amorphous 54.3Ta₂O₅-25.2BaO-17.3SiO₂-3.1Bi₂O₃ (mol%)
functional: ML-r2SCAN with HSE06's shift
remark: a learned potential made the glass; this method failed a lab check
estimated Tauc gap: 4.72 eV